Formula & Symmetry & Method & Result \\
\hline
K4GeO3N2H4 & P21/c, #14 & ML-r2SCAN and HSE06 & ε_ion 4.56 \\
ZrMn3 & P63/mmc, #194 & ML-DFT-r2SCAN & 12 component of the elastic stiffness tensor in Voigt notation 32 GPa \\
Au5ZnRu6 & Immm, #71 & ML-DFT-r2SCAN & average volume per atom 15.2 A^3/atom \\
Al3W2Sr & P6/mmm, #191 & ML-DFT-r2SCAN & 13 component of the elastic stiffness tensor in Voigt notation 66 GPa \\